Estimates for ideal, clean interfaces

We ran surrogate r²SCAN+rVV10 on Ru(0001) on TiN(001) (rock salt structure) (remark: this method has passed no lab check, and failed one on pairs that react) and found that its W_sep is 2.77 J m⁻².
We ran surrogate r²SCAN+rVV10 on cubic Nb(111) grown on hexagonal Dy(0001) and found that its W_sep is 3.1 J m⁻².
We ran surrogate r²SCAN+rVV10 on cubic Cu3Au(111) grown on trigonal Ni2In3(10-10) and found that its W_sep is 2.6 J m⁻².
When a Zn(0001)/MgTiO3(10−14) stack is calculated with surrogate r²SCAN+rVV10 (remark: this method failed a lab check: a work of adhesion's change between two substrates), the W_sep is 0.56 J m⁻².
When cubic ZrIr3(100) grown on monoclinic NdS2(100) is calculated with surrogate r²SCAN+rVV10 (remark: this method failed a lab check: work of separation), the W_sep is 2.94 J m⁻².
When a Tl(0001)/Sr2TiO4(001) stack is calculated with surrogate r²SCAN+rVV10 (remark: this method failed a lab check: a work of adhesion's change between two substrates), the W_sep is 0.54 J m⁻².
When cubic NdCd(110) grown on hexagonal SrPd5(0001) is calculated with surrogate r²SCAN+rVV10, the W_sep is 3.63 J m⁻².
When tetragonal Pt2Si(100) grown on TaN(10-11) [P-6m2] is calculated with surrogate r²SCAN+rVV10, the W_sep is 4.07 J m⁻².
When Be(0001) on YB6(111) (calcium hexaboride structure) is calculated with surrogate r²SCAN+rVV10 (remark: this method has passed no lab check, and failed one on pairs that react), the W_sep is 2.44 J m⁻².
We ran surrogate r²SCAN+rVV10 on Fm-3m Co2FeSi(111) on R-3m NaInSe2(11-20) (remark: this method failed a lab check: work of separation) and found that its W_sep is 1.77 J m⁻².
We ran surrogate r²SCAN+rVV10 on orthorhombic BaMgF4(010) grown on cubic HgF2(111) and found that its W_sep is 0.58 J m⁻².
We ran surrogate r²SCAN+rVV10 on hexagonal Y5Ge3(0001) grown on tetragonal Ta2Ni(110) and found that its W_sep is 3.64 J m⁻².
When hexagonal TiB2(10-12) grown on orthorhombic As2O5(100) is calculated with surrogate r²SCAN+rVV10 (remark: this method failed a lab check: work of separation), the W_sep is 5.33 J m⁻².
When C2/c Ba2ZnO3(001) on Pm-3m TlBr(100) is calculated with surrogate r²SCAN+rVV10, the W_sep is 0.62 J m⁻².
When trigonal SiO2(10-11) grown on cubic PbF2(110) is calculated with surrogate r²SCAN+rVV10, the W_sep is 1.59 J m⁻².
When orthorhombic Cr3C(011) grown on orthorhombic FeAs2(010) is calculated with surrogate r²SCAN+rVV10 (remark: this method failed a lab check: work of separation), the W_sep is 3.17 J m⁻².
When cubic MgPd(111) grown on cubic Pd(110) is calculated with surrogate r²SCAN+rVV10, the W_sep is 3.81 J m⁻².
We ran surrogate r²SCAN+rVV10 on tetragonal Ca4Bi2O(001) grown on orthorhombic Sn2S3(001) and found that its W_sep is 0.55 J m⁻².
We ran surrogate r²SCAN+rVV10 on monoclinic ZrSe3(001) grown on monoclinic BiO2(100) and found that its W_sep is 0.24 J m⁻².
We ran surrogate r²SCAN+rVV10 on trigonal TiSe2(0001) grown on hexagonal YCu5(0001) and found that its W_sep is 1.71 J m⁻².
We ran surrogate r²SCAN+rVV10 on cubic Pt(111) grown on cubic RbAu(100) (remark: this method failed a lab check: work of separation) and found that its W_sep is 1.65 J m⁻².
When cubic NbC(100) grown on hexagonal Co(10-10) is calculated with surrogate r²SCAN+rVV10, the W_sep is 2.84 J m⁻².
We ran surrogate r²SCAN+rVV10 on cubic Pd3Sn(111) grown on tetragonal Sr2Nb5O9(001) and found that its W_sep is 1.41 J m⁻².
When cubic K2PtCl6(110) grown on cubic SiGe(110) is calculated with surrogate r²SCAN+rVV10, the W_sep is 0.77 J m⁻².
We ran surrogate r²SCAN+rVV10 on a Mo(110)/YOF(0001) stack (remark: this method failed a lab check: a work of adhesion's change between two substrates) and found that its W_sep is 0.6 J m⁻².
When cubic TaIr3(110) grown on tetragonal Dy2O2Te(103) is calculated with surrogate r²SCAN+rVV10 (remark: this method failed a lab check: work of separation), the W_sep is 2.22 J m⁻².
When Pnma TiB(101) on R-3m TlSbTe2(11-20) is calculated with surrogate r²SCAN+rVV10 (remark: this method failed a lab check: work of separation), the W_sep is 2.42 J m⁻².
When orthorhombic Ta3N5(001) grown on rhombohedral RbNdSe2(0001) is calculated with surrogate r²SCAN+rVV10, the W_sep is 0.54 J m⁻².
We ran surrogate r²SCAN+rVV10 on cubic VN(100) grown on orthorhombic AuSn4(110) and found that its W_sep is 0.9 J m⁻².
We ran surrogate r²SCAN+rVV10 on rhombohedral Bi(01-15) grown on orthorhombic ScAlO3(110) (remark: this method failed a lab check: work of separation) and found that its W_sep is 0.48 J m⁻².
We ran surrogate r²SCAN+rVV10 on a Tl(0001)/LaGaO3(120) stack (remark: this method failed a lab check: a work of adhesion's change between two substrates) and found that its W_sep is 0.65 J m⁻².
We ran surrogate r²SCAN+rVV10 on Fm-3m TiC(100) on R-3m RbSmS2(10-14) (remark: this method failed a lab check: work of separation) and found that its W_sep is 0.73 J m⁻².